Approximate values from a learned model for possibly hypothetical materials

Calculations on the interface of β-AlGaO$_3$ with β-In$_{0.25}$Al$_{0.75}$GaO$_3$, pseudomorphic on β-Al$_{1.25}$Ga$_{0.75}$O$_3$(010) with an ML model of a dielectric-dependent hybrid+SOC (remark: this method failed a lab check) yield a valence band offset E$_v$(first layer) − E$_v$(second layer) of -0.07 eV.

With an ML model of a dielectric-dependent hybrid+SOC, we obtain for KNbO3/Ba0.5Sr0.5GeO3 on SrTiO3(001) (remark: this method failed a lab check) a valence band offset E$_v$(first layer) − E$_v$(second layer) of -0.37 eV.

With an ML model of a dielectric-dependent hybrid+SOC, we obtain for the interface of β-Al$_{0.75}$In$_{0.5}$Ga$_{0.75}$O$_3$ with β-In$_{0.5}$Al$_{1.5}$O$_3$, pseudomorphic on β-In$_2$O$_3$(−201) (remark: this method failed a lab check) a valence band offset E$_v$(first layer) − E$_v$(second layer) of 0.34 eV.

Calculations on the interface of AgTaO$_3$ with KNbO$_3$, pseudomorphic on Sr$_{0.5}$Pb$_{0.5}$SnO$_3$(001) with an ML model of a dielectric-dependent hybrid+SOC (remark: this method failed a lab check) yield a valence band offset E$_v$(first layer) − E$_v$(second layer) of 0.28 eV.

With an ML model of a dielectric-dependent hybrid+SOC, we obtain for the interface of LaAlO$_3$ with Bi$_{0.5}$Y$_{0.5}$ScO$_3$, pseudomorphic on SrTiO$_3$(001) (remark: this method failed a lab check) a valence band offset E$_v$(first layer) − E$_v$(second layer) of -1.01 eV.

With an ML model of a dielectric-dependent hybrid+SOC, we obtain for PbZr0.5Ti0.5O3/SrZr0.75Ti0.25O3 on LaScO3(001) (remark: this method failed a lab check) a valence band offset E$_v$(first layer) − E$_v$(second layer) of 1.18 eV.

Calculations on the interface of PbGe$_{0.5}$Ti$_{0.5}$O$_3$ with SrSnO$_3$, pseudomorphic on CaTiO$_3$(001) with an ML model of a dielectric-dependent hybrid+SOC (remark: this method failed a lab check) yield a valence band offset E$_v$(first layer) − E$_v$(second layer) of 1.78 eV.

Calculations on SrHf0.5Ti0.5O3/CaHf0.75Ti0.25O3 on BaSn0.5Ti0.5O3(001) with an ML model of a dielectric-dependent hybrid+SOC (remark: this method failed a lab check) yield a valence band offset E$_v$(first layer) − E$_v$(second layer) of 0.11 eV.

Calculations on the interface of SrSnO$_3$ with LaLu$_{0.25}$Sc$_{0.75}$O$_3$, pseudomorphic on KTaO$_3$(001) with an ML model of a dielectric-dependent hybrid+SOC (remark: this method failed a lab check) yield a valence band offset E$_v$(first layer) − E$_v$(second layer) of -1.08 eV.

Calculations on the interface of β-Ga$_{1.5}$In$_{0.5}$O$_3$ with β-Al$_{0.25}$In$_{0.25}$Ga$_{1.5}$O$_3$, pseudomorphic on β-Al$_{0.75}$Ga$_{1.25}$O$_3$(001) with an ML model of a dielectric-dependent hybrid+SOC (remark: this method failed a lab check) yield a valence band offset E$_v$(first layer) − E$_v$(second layer) of 0.14 eV.

With an ML model of a dielectric-dependent hybrid+SOC, we obtain for the interface of LaInO$_3$ with SrTi$_{0.25}$Zr$_{0.75}$O$_3$, pseudomorphic on KTaO$_3$(001) (remark: this method failed a lab check) a valence band offset E$_v$(first layer) − E$_v$(second layer) of 0.54 eV.

Calculations on the interface of PbTiO$_3$ with Ca$_{0.5}$Ba$_{0.5}$TiO$_3$, pseudomorphic on BaTiO$_3$(001) with an ML model of a dielectric-dependent hybrid+SOC (remark: this method failed a lab check) yield a valence band offset E$_v$(first layer) − E$_v$(second layer) of 0.95 eV.

With an ML model of a dielectric-dependent hybrid+SOC, we obtain for the interface of β-Ga$_{1.5}$In$_{0.5}$O$_3$ with β-Al$_{0.75}$In$_{0.5}$Ga$_{0.75}$O$_3$, pseudomorphic on β-Al$_{1.25}$In$_{0.5}$Ga$_{0.25}$O$_3$(−201) (remark: this method failed a lab check) a valence band offset E$_v$(first layer) − E$_v$(second layer) of 0.04 eV.

Calculations on β-Al0.5In0.5GaO3/β-In0.25Ga1.75O3 on β-Ga2O3(001) with an ML model of a dielectric-dependent hybrid+SOC (remark: this method failed a lab check) yield a valence band offset E$_v$(first layer) − E$_v$(second layer) of 0.21 eV.

Calculations on the interface of β-Ga$_{1.75}$In$_{0.25}$O$_3$ with β-AlGa$_{0.75}$In$_{0.25}$O$_3$, pseudomorphic on β-AlGaO$_3$(010) with an ML model of a dielectric-dependent hybrid+SOC (remark: this method failed a lab check) yield a valence band offset E$_v$(first layer) − E$_v$(second layer) of 0.07 eV.

Calculations on the interface of β-Ga$_{0.5}$Al$_{1.5}$O$_3$ with β-In$_{0.25}$Al$_{0.75}$GaO$_3$, pseudomorphic on β-Al$_{0.75}$In$_{0.25}$GaO$_3$(010) with an ML model of a dielectric-dependent hybrid+SOC (remark: this method failed a lab check) yield a valence band offset E$_v$(first layer) − E$_v$(second layer) of -0.15 eV.